Surrogate-model predictions for known or invented materials (not first-principles results).

Ni6AsP (Amm2) by ML-r2SCAN -> electron-phonon resistivity at 300 K 21.6 micro-ohm cm
In2Si2Zn (I4/mmm, No. 139) by ML-PBEsol with spin–orbit coupling -> electron-phonon resistivity at 300 K 17.3 micro-ohm cm
Al12Fe6Ni2Ru3 (Fm-3m, No. 225) by ML-r2SCAN -> electron-phonon resistivity at 300 K 31.8 micro-ohm cm
CaP (Fm-3m, No. 225) by ML-r2SCAN -> electron-phonon resistivity at 300 K 31.0 micro-ohm cm